Estimated by a model fitted to DFT

1. tetragonal Zr2Ni(101) on top of hexagonal Hf(10-10): ML-estimated r²SCAN+rVV10 work of separation 3.8 J/m²